Estimates from a network trained on simulations for possibly hypothetical materials (not calculations)

| Compound | Symmetry | System | Functional | E_vac − E_VBM [eV] |
|---|---|---|---|---|
| orthorhombic GeOF₂ (001) surface | Immm | from the bulk band edges | ML-r2SCAN+rVV10 | 10.1 |
| triclinic ordered Ti₀.₅Zr₀.₅O₂ (11̄1) surface | P1̄ | from the bulk band edges | ML-r²SCAN | 7.5 |